Furthermore, Na₂Ge₂O₅ (sodium digermanate) exhibits an ML-estimated average atomic volume of 13.82 Å³.
Furthermore, Cu₂BrF₃ exhibits an ML-estimated average atomic volume of 14.12 Å³.
Furthermore, Si₅H₉Cl₄Hg₂NO₂ exhibits an ML-estimated average atomic volume of 15.83 Å³.
Furthermore, Al2GeSb exhibits an ML-estimated average atomic volume of 25.1 Å³.